Estimates for ideal, clean interfaces

* Pnma NiSi(001) on Pm-3m TbHg(110): surrogate r2SCAN+rVV10 W_sep 2.7 J m-2
* hexagonal manganese arsenide (101̄0)/tetragonal BST50 (110) [perovskite (100)] stack: surrogate r2SCAN+rVV10 (remark: this method failed a lab check: work of separation) W_sep 0.7 J m-2
* trigonal dititanium oxide (011̄1)/hexagonal aluminum nitride (101̄0) stack: surrogate r2SCAN+rVV10 (remark: this method failed a lab check: work of separation) W_sep 2.5 J m-2
* I41md TaAs(103) on Fm-3m Ag(100): surrogate r2SCAN+rVV10 W_sep 1.7 J m-2